Approximate values: calculated results with some random noise added.

For β-Al1.5Ga0.5O3/β-Al1.25In0.25Ga0.5O3 on β-Al1.25In0.25Ga0.5O3(010) (remark: this method failed a lab check: barrier for holes), we find the approximate dielectric-dependent hybrid + spin-orbit coupling hole barrier from β-Al1.5Ga0.5O3 into β-Al1.25In0.25Ga0.5O3 to be 0.06 eV.
With exchange and correlation described by approximate r2SCAN, the metastable (−1/0) defect level above the top of the valence band for a B atom occupying a Si lattice site paired with a N atom occupying an O lattice site in hafnon (hafnium silicate) is about 1.5 eV.
System: a GaN(100) (F-43m)/SiB3(100) (Imma) stack; functional: approximate r2SCAN+rVV10 with HSE06 band edges; hole barrier from GaN into SiB3: -0.1 eV.
System: PtS2(0001) (P-3m1) with a PtSe2(0001) (P-3m1) overlayer (remark: this method failed a lab check: a barrier's change between two metals on one substrate); functional: approximate r2SCAN+rVV10 with HSE06 band edges; E_F − E_v at the interface: about 0.8 eV.
